Neural-network predictions for real and hypothetical materials:

| Crystal | Space group | Method | Remark | Result |
|---|---|---|---|---|
| Hg14La2Se21Te3 | P-1 | ML-r2SCAN+rVV10 | - | bulk elastic modulus 31.0 GPa |
| amorphous Hf0.8Si0.2O1.22N0.52/Ge heterojunction | - | ML-r2SCAN with hybrid band edges | a learned potential made the glass; this method failed a lab check | electron tunneling barrier 2.22 eV |
| YS on InAs(001) | - | ML-r2SCAN with HSE06 band edges | this method failed a lab check | Schottky barrier height for electrons -0.44 eV |
| YCoIn2 | Cmcm | ML-DFT-PBEsol | - | modulus of rigidity (G) 37.8 GPa |
| TiTe glass (atomic ratio Ti:Te = 46:54) | - | ML-r2SCAN with HSE06's shift | a learned potential made the glass; this method failed a lab check | predicted Eg (Tauc) 1.65 eV |
| amorphous Sc0.5Y0.5O1.09N0.27 on InSb | - | ML-r2SCAN with hybrid band edges | a learned potential made the glass; this method failed a lab check | electron tunneling barrier 2.78 eV |
| B6FeK2P14 | P1 | ML-DFT-r2SCAN | - | E_f -0.31 eV atom⁻¹ |
| NpPaTlZr8 | P1 | ML-r2SCAN+U | - | plasma frequency 1.93 eV |